# Estimates from a network trained on simulations for materials that may not exist

ML-r2SCAN run on Zn2SeO (space group Cm), at T = 300 K finished: wavenumber below which vibrational modes carry 90% of the heat current = 108 cm⁻¹
ML-r2SCAN+U run on LiCo(CO3)2 (space group R-3), at T = 300 K finished: wavenumber below which vibrational modes carry 90% of the heat current = 251 cm⁻¹